AlSr/a-Al₂O₃ interface
functional: ML-r2SCAN
remark: a learned potential made the glass
unrelaxed W_sep: 1.93 J/m^2

P4̄m2 InGaAs₂(100) [zincblende (110)]/Pmc2₁ ScAlN₂(110) [wurtzite (10-10)]
functional: ML-r2SCAN+rVV10 with HSE06 band edges
Ev(film) - Ev(substrate): 1.78 eV